AgMnPaO4 in Imma, Ag migration by the vacancy mechanism, charge: 1, path: the easiest / ML-r2SCAN+U on a learned potential's paths / migration barrier 0.31 eV
MgZr2O5 in Cmcm, Mg migration by the interstitial mechanism, charge: 2, path: the easiest / ML-r2SCAN on a learned potential's paths / migration barrier 1.30 eV
Ti₂CoB₂ in P4/mnc, no. 128, vacancy-mediated B self-diffusion, path: the easiest / ML-r2SCAN on a learned potential's paths / migration barrier 2.69 eV
Hg₂Ge₂SbP₃ in C2, no. 5, interstitial Hg diffusion, ion charge: 2, path: the easiest / ML-HSE06 on a learned potential's paths / migration barrier 0.49 eV
NaY₂S₃ in Immm, no. 71, vacancy-mediated S self-diffusion, path: the easiest / ML-r2SCAN on a learned potential's paths / migration barrier 2.19 eV
Ga₃ZrO₆ in Pc, no. 7, vacancy-mediated O self-diffusion, ion charge: -2, path: the easiest / ML-r2SCAN on a learned potential's paths / migration barrier 0.81 eV
CaFe2O4-type BaGd₂O₄, vacancy-mediated Ba self-diffusion, ion charge: 2, path: the easiest / ML-r2SCAN on a learned potential's paths / migration barrier 0.75 eV
TiNb3 in Pm-3m, Nb migration by the vacancy mechanism, path: the easiest / ML-r2SCAN on a learned potential's paths / migration barrier 0.48 eV
Hf₃Ti₇V₈Si₃Mo₃ in P1, no. 1, vacancy-mediated Mo self-diffusion, path: the easiest / ML-r2SCAN on a learned potential's paths / migration barrier 2.19 eV
GaP in F-43m, Ga migration by the vacancy mechanism, charge: 3, path: the easiest / ML-HSE06 on a learned potential's paths / migration barrier 2.00 eV
ZnTe in F-43m, Zn migration by the interstitial mechanism, charge: 2, path: the easiest / ML-r2SCAN+rVV10 on a learned potential's paths / migration barrier 0.36 eV
Tl₃Zn₄GaPbO₉ in P1̄, no. 2, vacancy-mediated Zn self-diffusion, ion charge: 2, path: the easiest / ML-HSE06 on a learned potential's paths / migration barrier 1.10 eV
zinc selenide in F4̄3m, no. 216, vacancy-mediated Zn self-diffusion, ion charge: 2, path: the easiest / ML-r2SCAN on a learned potential's paths / migration barrier 1.23 eV
Li2Ni23O24 in P2/m, O migration by the vacancy mechanism, charge: 3, path: the easiest / ML-HSE06 on a learned potential's paths / migration barrier 2.06 eV
HfCo₂ in Fd3̄m, no. 227, vacancy-mediated Hf self-diffusion, path: the easiest / ML-r2SCAN on a learned potential's paths / migration barrier 1.47 eV
TiPN₂ in P4/mmm, no. 123, vacancy-mediated N self-diffusion, path: the easiest / ML-r2SCAN on a learned potential's paths / migration barrier 1.39 eV
aluminum nitride in Fm3̄m, no. 225, interstitial Al diffusion, ion charge: 3, path: the easiest / ML-HSE06 on a learned potential's paths / migration barrier 1.29 eV
SrFe₂AsN in Cmcm, no. 63, vacancy-mediated N self-diffusion, path: the easiest / ML-r2SCAN on a learned potential's paths / migration barrier 2.41 eV
RbSb in P2₁2₁2₁, no. 19, vacancy-mediated Rb self-diffusion, ion charge: 2, path: the easiest / ML-HSE06 on a learned potential's paths / migration barrier 0.27 eV
La₆Nb₄Ga₁₅Ge₁₀ in P4mm, no. 99, interstitial Ge diffusion, path: the easiest / ML-r2SCAN on a learned potential's paths / migration barrier 0.53 eV
Ba₃Fe₂O₇ in I4/mmm, no. 139, interstitial Ba diffusion, ion charge: 2, path: the easiest / ML-r2SCAN+U on a learned potential's paths / migration barrier 1.28 eV
CaMn₂As₂ in I4/mmm, no. 139, interstitial Mn diffusion, ion charge: 1, path: the easiest / ML-r2SCAN on a learned potential's paths / migration barrier 0.58 eV
Zn₄TeSe₃ in P4̄3m, no. 215, interstitial Se diffusion, path: the easiest / ML-HSE06 on a learned potential's paths / migration barrier 0.55 eV
TlMn₅Cl₁₁ in C2/m, no. 12, vacancy-mediated Tl self-diffusion, ion charge: 1, path: the easiest / ML-HSE06 on a learned potential's paths / migration barrier 0.82 eV